Surrogate-model predictions for possibly hypothetical materials (not first-principles results).

Calculations on Na2CoF4 (Pbam) with ML-GW (G₀W₀@r2SCAN) yield a predicted band gap of 5.83 eV. With ML-HSE06 hybrid DFT, we obtain for TlLiF4 (P4/mmm) a predicted band gap of 4.15 eV. With ML-HSE06 hybrid DFT, we obtain for C18H14Cl2CuS2 (P-1) a predicted band gap of 2.24 eV. With ML-HSE06 hybrid DFT, we obtain for RbSnZn (Pnma) a predicted band gap of 0.14 eV. With ML-HSE06 hybrid DFT, we obtain for AgScZrSe4 (Imma) a predicted band gap of 0.91 eV. With ML-HSE06 hybrid DFT, we obtain for Sr2Y2SiCO9 (P4mm) a predicted band gap of 5.48 eV. Calculations on Ca3Y3ScSe8 (R-3m) with ML-HSE06 hybrid DFT yield a predicted band gap of 0.00 eV. With ML-HSE06 hybrid DFT, we obtain for AgAlSnSe4 (P21) a predicted band gap of 1.95 eV. With ML-HSE06 hybrid DFT, we obtain for Rb3GeF7 (Cm) a predicted band gap of 7.09 eV. With ML-HSE06 hybrid DFT, we obtain for Cs2LaNdSe4 (P2/m) (remark: 4f levels left out) a predicted band gap of 2.66 eV. Calculations on C9H7ClN2 (P-1) with ML-HSE06 hybrid DFT yield a predicted band gap of 3.61 eV. With ML-GW (G₀W₀@r2SCAN), we obtain for AgAl2OCl5 (Pbca) a predicted band gap of 6.71 eV. With ML-HSE06 hybrid DFT, we obtain for KIn23O34 (Cm) a predicted band gap of 1.42 eV. With ML-HSE06 hybrid DFT, we obtain for gadolinium aluminum garnet (Ia-3d) a predicted band gap of 6.00 eV. Calculations on Pt3V2Se8 (Pbam) with ML-DD-r2SCANH with spin-orbit coupling yield a predicted band gap of 0.83 eV. With ML-GW (G₀W₀@r2SCAN), we obtain for AgSF (Pnma) a predicted band gap of 1.93 eV.